{"compound": "HfNbSe₄", "space_group": "C2/m, no. 12", "method": "ML-r2SCAN+rVV10", "bulk modulus [GPa]": 39}
{"compound": "GeNbO", "space_group": "Cmcm, no. 63", "method": "ML-r²SCAN", "remark": "without LO-TO splitting", "highest Γ-point phonon frequency [cm⁻¹]": 542}
{"compound": "LaWN₃", "space_group": "P2₁/m, no. 11", "system": "interstitial H (Hᵢ)", "method": "ML-r2SCAN with HSE06 band edges", "remark": "further charges may be stable", "(0/1-) acceptor level above the valence band [eV]": 2.4}
{"compound": "Rb₃SbSe₄", "space_group": "Pnma, no. 62", "method": "ML-r2SCAN+rVV10", "Tr(κ_L)/3 of the isotopically pure material at 300 K (BTE, r2SCAN functional) [W/mK]": 0.31}
{"compound": "S₀.₆Sn₀.₂Se₀.₂ glass", "method": "ML-r2SCAN+rVV10", "remark": "a learned potential made the glass", "mass density ρ_m [g/cm³]": 3.4}
{"compound": "Bi(011̄2) contact to ML MoSe₂", "method": "ML-r2SCAN+rVV10", "work of separation without relaxation [J/m2]": 0.4}
{"compound": "LiZrAgSnSe₂S₂", "space_group": "P2/c, no. 13", "method": "ML-r2SCAN+rVV10", "Tr(κ_L)/3 of the isotopically pure material at 300 K (BTE, r2SCAN functional) [W/mK]": 0.8}
{"compound": "AlGaN (50% Al)/In₀.₁₂₅Al₀.₅Ga₀.₃₇₅N heterostructure grown on AlN(0001)", "method": "ML-HSE06 + spin-orbit coupling", "remark": "this method failed a lab check", "VBM of Al₀.₅Ga₀.₅N relative to In₀.₁₂₅Al₀.₅Ga₀.₃₇₅N [eV]": -0.3}
{"compound": "YInTe₃ bilayer", "method": "ML-r2SCAN+rVV10", "remark": "this method failed a lab check", "work of separation W_sep [J/m2]": 0.24}
{"compound": "NbTeCl₃", "space_group": "P2/c, no. 13", "system": "S substitutional on Cl (S_Cl), at the chemical potential limit most favorable to the defect", "method": "ML-r2SCAN+rVV10 with HSE06 band edges", "remark": "further charges may be stable", "formation energy (E_F = E_g/2) [eV]": 0.6}
{"compound": "RaCrO4", "space_group": "C2/m", "method": "ML-DD-r2SCANH", "estimated energy band gap [eV]": 5.7}
{"compound": "(110) AcSbS surface", "space_group": "P2₁3, no. 198", "system": "from the bulk band edges", "method": "ML-r²SCAN", "IP [eV]": 4.4}